Output of a DFT surrogate (not first-principles results):

When Pca21 ZrO2(100) on P4/nmm CaHI(001) is calculated with ML-r2SCAN+rVV10 (remark: this method failed a lab check), the work of interfacial separation is 0.3 J/m2.

We ran ML-r2SCAN+rVV10 on the cubic BaF$_2$(111)/tetragonal BaTiO$_3$(100) interface (remark: this method failed a lab check) and found that its work of interfacial separation is 1.0 J/m2.

When the cubic PbTe(110)/scheelite CaWO$_4$(001) interface is calculated with ML-r2SCAN+rVV10 (remark: this method failed a lab check), the work of interfacial separation is 0.3 J/m2.

We ran ML-r2SCAN+rVV10 on the trigonal Ag$_2$F(01$\bar{1}$1)/thortveitite-type In$_2$Si$_2$O$_7$(110) interface (remark: this method failed a lab check) and found that its work of interfacial separation is 1.1 J/m2.

When the D03 LaMg$_3$(110)/fcc Cu(111) interface, fit 4 is calculated with ML-r2SCAN+rVV10 (remark: this method failed a lab check), the work of interfacial separation is 2.6 J/m2.

We ran ML-r2SCAN+rVV10 on P-3m1 SnS2(0001) on P-4m2 CdZnTe2(100) [zincblende (110)] (remark: this method failed a lab check) and found that its work of interfacial separation is 0.2 J/m2.

We ran ML-r2SCAN+rVV10 on the tetragonal TiAl(101)/trigonal ThCu$_2$P$_2$(0001) interface (remark: this method failed a lab check) and found that its work of interfacial separation is 2.2 J/m2.

We ran ML-r2SCAN+rVV10 on the rhombohedral Pd$_{20}$Te$_7$(01$\bar{1}$2)/tetragonal AlInAs$_2$(100) [zincblende (110)] interface (remark: this method failed a lab check) and found that its work of interfacial separation is 1.6 J/m2.

When P21/c NdSe2(100) on Cmc21 Zn2PN3(100) is calculated with ML-r2SCAN+rVV10 (remark: this method failed a lab check), the work of interfacial separation is 0.7 J/m2.

We ran ML-r2SCAN+rVV10 on lead fluorobromide (001) covered by potassium tetrachloroplatinate (001) (remark: this method failed a lab check) and found that its work of interfacial separation is 0.2 J/m2.

When the orthorhombic AlGaN$_2$(100) [wurtzite (11-20)]/orthorhombic CsPbBr$_3$(010) interface is calculated with ML-r2SCAN+rVV10 (remark: this method failed a lab check), the work of interfacial separation is 1.0 J/m2.

When Fm-3m Ar(110) on I4/mmm CaO2(001) is calculated with ML-r2SCAN+rVV10 (remark: this method failed a lab check), the work of interfacial separation is 0.2 J/m2.